Machine-learning estimates, not calculations

crystal  symmetry  system  method  result
4H-SiC  -  Fe on C's site next to a vacancy of Si  surrogate HSE06  energy released by the reaction Fe_C(+1) + v_Si(-1) → Fe_C–v_Si(0) 5.43 eV
CuAu-I ordered InGaAs2  P-4m2  nearest-neighbor pair of interstitial H and Y replacing a Ga atom, an ordered alloy  ML-HSE06  charge-conserving binding energy for Y_Ga(0) + H_i(+1) → Y_Ga–H_i(+1) 0.25 eV